Estimates, from a fitted model

Columns: ML-estimated volume per atom V₀ [Å³]; ML-estimated bulk modulus K [GPa]
SnH₅CO₃N₂: 9.99, 21
Li₂Co₃H₁₀S₃O₁₈ [Cmc2₁, orthorhombic]: 9.50, 47
GaSb₀.₀₄As₀.₉₆: 22.9, 72
Mn₃AlN: 11.62, 130
CsGeTaS₅: 26.2, 26
Y₂Se₃ [P2₁/m, monoclinic]: 27.6, 54
CsGaBr₄ [Pnma, orthorhombic]: 37.6, 10
Sm₃P₄Ir₂₉C₁₀: 13.31, 290
Bi₁₄PtBr₁₆: 33.5, 22
Ba4Nb2WO12: 14.33, 100
Zr2ScO4: 12.18, 180
KLaGeSe₄: 29.7, 22
Mn7S5: 16.12, 65
AgGd₆F₆: 18.93, 72
Eu₃BO₆: 13.04, 140
Ag₀.₉₂Na₀.₀₈GeTaO₅: 13.18, 110
Pr₅H₆O₂S₃F: 15.27, 80
CsB₃H₁₂N₂: 10.96, 12
Li₂Ca(SO₄)₂: 12.16, 46
LiPH₄C₂O₆ [P2/c, monoclinic]: 10.02, 21
NiCaAlF7: 11.92, 77
In₆H₆ON₄: 14.53, 39
Mn₃FeSn₃F₂₁: 14.25, 19
Fe₂HfIn: 15.65, 140
SrCu₁.₅₇₅Au₀.₁₇₅P₂: 17.95, 75
MnTlS₂I₃F₄: 26.4, 16
TeAl₂Si₂Ge: 24.0, 67
Ca₂Mg₂AgAs₃: 22.8, 53
CuF3C2Br4: 21.4, 10
K₂H₂RuS₅: 21.9, 17
Nd₀.₃Pr₁.₇Ir₂O₇: 12.68, 180
Al₃Au₁₀: 16.26, 140